Approximate values from a learned model.

crystal  symmetry  functional  result
Rh5 Ta1  Cmmm, no. 65  ML-HSE06  estimated E_gap 0.0 eV
Al3 Co6 Mn10 Rh2 Si1  P-6m2, no. 187  ML-r2SCAN  heat of formation -0.3 eV per atom